Compound	Space group	Theory	Remark	Largest spin moment within a sphere [μB]
F<sub>5</sub>InMn	C2/c	ML-r²SCAN+U	-	4.21
ZnMnF4	Cmcm	ML-r²SCAN+U	-	4.28
As<sub>8</sub>Mn<sub>7</sub>Ni<sub>8</sub>Ta	Pmm2	ML-DFT-r2SCAN	-	3.78
Ga<sub>2</sub>NiO<sub>6</sub>Ti	R3	ML-r²SCAN+U	-	1.70
Br<sub>9</sub>Cl<sub>15</sub>K<sub>6</sub>Mn<sub>3</sub>Mo<sub>2</sub>	P2<sub>1</sub>	ML-r²SCAN+U+rVV10	-	4.34
WCo4Al3	I222	ML-DFT-r2SCAN	-	1.17
MnS<sub>5</sub>	P4/mmm	ML-DFT-r2SCAN	-	3.58
C<sub>6</sub>Hf<sub>2</sub>Mn	Pbam	ML-DFT-r2SCAN	-	1.69
F<sub>9</sub>Hg<sub>3</sub>V	P4<sub>3</sub>2<sub>1</sub>2	ML-DFT-r2SCAN	-	1.39
Au<sub>4</sub>Cu<sub>7</sub>Hf<sub>3</sub>Ni<sub>2</sub>	P-1	ML-DFT-r2SCAN	-	0.26
I<sub>6</sub>Li<sub>2</sub>Re	Fm-3m	ML-r²SCAN+rVV10	-	2.13
Tl3Ra2UTe6	C2/m	ML-r²SCAN+rVV10	-	1.92
Sr2MnSO6	P21/c	ML-r²SCAN+U	-	4.16
Ba<sub>7</sub>Bi<sub>2</sub>CrO<sub>2</sub>	I4/mmm	ML-r²SCAN+rVV10	-	3.59
Cu3Ni3Hg2	Pmmm	ML-DFT-r2SCAN	-	0.50
F<sub>14</sub>H<sub>12</sub>Hf<sub>2</sub>MnO<sub>4</sub>S	P-1	ML-r²SCAN+rVV10	-	4.27
MnO<sub>6</sub>SbTb	P4<sub>2</sub>nm	ML-r²SCAN+U	4f moments left out	2.67
CrNbO<sub>4</sub>	C2/c	ML-r²SCAN+U	-	2.35
GeMn<sub>3</sub>Sc<sub>2</sub>	Ama2	ML-DFT-r2SCAN	-	3.50
Co<sub>3</sub>Ga<sub>2</sub>Li<sub>2</sub>Mn<sub>7</sub>O<sub>24</sub>	C2/c	ML-r²SCAN+U	-	2.65
Mn2VSbO6	R3	ML-DFT-r2SCAN	-	4.16
Cu<sub>21</sub>HgSb<sub>4</sub>V	I4/mmm	ML-DFT-r2SCAN	-	1.86
Ni<sub>8</sub>PdTa<sub>2</sub>	C2/m	ML-DFT-r2SCAN	-	0.31
Ni<sub>7</sub>O<sub>24</sub>P<sub>6</sub>Tl<sub>4</sub>	Cm	ML-r²SCAN+U	-	1.74